Calculated results with some random noise added

Q: What does approximate HSE06 give for the first-neighbour pair formed by one H atom in an interstitial position and the Te-on-As substitution in zinc-blende GaAs?
A: The binding energy for Te_As(+1) + H_i(+1) → Te_As–H_i(+2) is -0.25 eV.